A fitted model's guesses for possibly hypothetical materials (not simulated directly).

We ran ML-r²SCAN on Ca3(VO4)2 [P2_1/c, #14] and found that its separation between the lowest conduction band and the next one of the same spin is 0.01 eV.
When Sr2Cu2Au [C2/m, #12] is calculated with ML-r²SCAN, the reflectivity for light of wavelength 650 nm is 56.3 %.
When MgNiIrAl [F-43m, #216] is calculated with ML-r²SCAN, the volumetric mass density is 9.5 g/cm³.
We ran ML-r²SCAN+rVV10 and r²SCAN on GaSbAs2S6 [P2_1, #4] and found that its polaron-renormalized electron effective mass is 1.05 m₀.